Estimates for ideal, clean interfaces

Formula, Method, Remark, Interfacial work of separation [J m⁻²]
P63/mmc PtSn(10-10) on Fm-3m CaSe(100), ML-estimated r²SCAN+rVV10, this method failed a lab check: work of separation, 0.77
Cmc21 BaZnF4(110) on Immm Na2PtO2(001), ML-estimated r²SCAN+rVV10, -, 1.07
AlTi₄N₃ (0001) [P6₃/mmc]/RhSi (100) [P2₁3] interface, ML-estimated r²SCAN+rVV10, -, 4.53
Ca₃SiO (110) [Pnma]/GaN (0001)A [P6₃mc] interface, ML-estimated r²SCAN+rVV10, -, 2.74
Zr (101̄0) [P6₃/mmc]/Pd₃Te₂ (110) [Cmcm] interface, ML-estimated r²SCAN+rVV10, -, 3.53
Fm-3m YSe(100) on Pm-3m BaSnO3(110), ML-estimated r²SCAN+rVV10, this method failed a lab check: work of separation, 2.56
IrO₂ (101) [P4₂/mnm]/CdS (110) [F4̄3m] interface, ML-estimated r²SCAN+rVV10, this method failed a lab check: work of separation, 0.92
C2/m Ni3Sn4(20-1) on P63/mmc Pt2B(0001), ML-estimated r²SCAN+rVV10, -, 3.01
Na (100) [Im3̄m]/V₅Si₃ (100) [I4/mcm] interface, ML-estimated r²SCAN+rVV10, -, 1.39
Fm-3m ZrB12(111) on Pnma GdAlO3(110), ML-estimated r²SCAN+rVV10, this method failed a lab check: work of separation, 2.08
BaMoO₃ (111) [Pm3̄m]/ScPt₃ (111) [Pm3̄m] interface, ML-estimated r²SCAN+rVV10, -, 4.1
TiSe (101̄0) [P6₃/mmc]/K₂S₃ (010) [Cmc2₁] interface, ML-estimated r²SCAN+rVV10, this method failed a lab check: work of separation, 1.11
CaHBr (001) [P4/nmm]/ZnSe (100) [F4̄3m] interface, ML-estimated r²SCAN+rVV10, -, 0.38
TaO₂ (100) [P4₂/mnm]/RuGe (100) [P2₁3] interface, ML-estimated r²SCAN+rVV10, this method failed a lab check: work of separation, 1.83
CaAg (111) [Cmcm]/CuRhO₂ (101̄1) [R3̄m] interface, ML-estimated r²SCAN+rVV10, this method failed a lab check: work of separation, 3.13
ZrC (100) [Fm3̄m]/ScGe (111) [Cmcm] interface, ML-estimated r²SCAN+rVV10, -, 1.9
YSi₂ (101) [I4₁/amd]/Ag₃Sn (001) [Pmmn] interface, ML-estimated r²SCAN+rVV10, -, 1.68
rutile-structured GeO₂ (110) with an Au (001) overlayer, ML-estimated r²SCAN+rVV10, this method failed a lab check: a work of adhesion's change between two substrates, 0.76
ZrB₂ (101̄1) [P6/mmm]/Ru (0001) [P6₃/mmc] interface, ML-estimated r²SCAN+rVV10, -, 4.78
Cu₂ZnSiS₄ (010) [Pmn2₁]/CuAlO₂ (011̄2) [R3̄m] interface, ML-estimated r²SCAN+rVV10, -, 0.69
Sr₂TiO₄ (001) [I4/mmm]/PbTiO₃ (210) [P4mm] interface, ML-estimated r²SCAN+rVV10, -, 1.62
RuO₂ (100) with an Ag (001) overlayer, ML-estimated r²SCAN+rVV10, "this method has passed no lab check, and failed one on pairs that react", 1.31
LaTe (100) [Fm3̄m]/TiN (100) [Fm3̄m] interface, ML-estimated r²SCAN+rVV10, -, 0.97
Nb₄O₅ (100) [P4₂/nmc]/Mo₃Ge (100) [Pm3̄n] interface, ML-estimated r²SCAN+rVV10, -, 4.32